Estimated by a model fitted to DFT

cubic CdS(100)/tetragonal SnF₄(001) by ML-estimated r2SCAN+rVV10 -> work of separation W_sep 0.34 J/m2
fcc Rh(110)/cubic Dy₂O₃(110) by ML-estimated r2SCAN+rVV10 (remark: this method failed a lab check: work of separation) -> work of separation W_sep 2.06 J/m2
L12 NbIr₃(100)/orthorhombic PtGe(001) by ML-estimated r2SCAN+rVV10 -> work of separation W_sep 3.71 J/m2
R-3m CuCrO2(1-102) on P4mm PbTiO3(210) by ML-estimated r2SCAN+rVV10 -> work of separation W_sep 1.36 J/m2
rhombohedral BiFeO₃(11-20)/orthorhombic InS(100) by ML-estimated r2SCAN+rVV10 -> work of separation W_sep 0.52 J/m2
tetragonal CaO₂(001)/cubic CeO₂(110) by ML-estimated r2SCAN+rVV10 -> work of separation W_sep 0.83 J/m2
bcc W(100)/tetragonal BaAu₂O₄(101) by ML-estimated r2SCAN+rVV10 (remark: this method failed a lab check: work of separation) -> work of separation W_sep 2.99 J/m2
Heusler Co₂MnSn(110)/cubic CoCr₂O₄(110) by ML-estimated r2SCAN+rVV10 (remark: this method failed a lab check: work of separation) -> work of separation W_sep 2.11 J/m2
P63/mmc Cd(10-10) on F-43m GaP(110) by ML-estimated r2SCAN+rVV10 (remark: this method failed a lab check: work of separation) -> work of separation W_sep 0.85 J/m2
F-43m BeS(111)B on P63mc PbI2(0001) by ML-estimated r2SCAN+rVV10 -> work of separation W_sep 0.25 J/m2
P-31c Ti6O(0001) on Pmmn Cu3Ge(100) by ML-estimated r2SCAN+rVV10 -> work of separation W_sep 3.84 J/m2
orthorhombic ZrGe₂(010)/fcc Cu(110) by ML-estimated r2SCAN+rVV10 -> work of separation W_sep 2.79 J/m2
cubic GeTe(111)/trigonal SrMg₂Sb₂(10-11) by ML-estimated r2SCAN+rVV10 -> work of separation W_sep 0.53 J/m2
Im-3m Li(100) on Pm-3m BaZrO3(110) by ML-estimated r2SCAN+rVV10 (remark: this method failed a lab check: work of separation) -> work of separation W_sep 0.99 J/m2
tetragonal Ta₂Ni(211)/bcc Ta(110) by ML-estimated r2SCAN+rVV10 -> work of separation W_sep 4.95 J/m2
ilmenite-type CaSnO₃(01-12)/β-NaN₃(01-12) by ML-estimated r2SCAN+rVV10 -> work of separation W_sep 0.65 J/m2
orthorhombic Y₃Ge₅(010)/B2 TbMg(110) by ML-estimated r2SCAN+rVV10 -> work of separation W_sep 1.83 J/m2
Heusler Co₂MnSn(100)/cubic V₃Sn(110) by ML-estimated r2SCAN+rVV10 -> work of separation W_sep 5.34 J/m2
tetragonal TaAs(101)/trigonal Ta₂C(0001) by ML-estimated r2SCAN+rVV10 -> work of separation W_sep 4.14 J/m2
P42/mnm TaO2(110) on R-3m RbErS2(0001) by ML-estimated r2SCAN+rVV10 (remark: this method failed a lab check: work of separation) -> work of separation W_sep 0.3 J/m2
tetragonal Ga₂AsP(001) [zincblende (100)]/perovskite KMgH₃(100) by ML-estimated r2SCAN+rVV10 -> work of separation W_sep 0.92 J/m2
orthorhombic Cr₃C₂(001)/hexagonal AuSn(10-10) by ML-estimated r2SCAN+rVV10 -> work of separation W_sep 2.51 J/m2
cubic LaB₆(111)/monoclinic TaSb₂(001) by ML-estimated r2SCAN+rVV10 -> work of separation W_sep 2.4 J/m2
cubic TiN(100)/monoclinic AlNbO₄(110) by ML-estimated r2SCAN+rVV10 (remark: this method failed a lab check: work of separation) -> work of separation W_sep 1.24 J/m2